monoclinic YBr<sub>3</sub> (C2/m) was studied in ML-r²SCAN+rVV10, where its vibrational free energy (200 K) equals -18.4 meV/atom.
orthorhombic N<sub>2</sub>SeGe<sub>2</sub>Cl (Pbca) was studied in ML-HSE06+D3, where its density equals 4.00 g/cm³.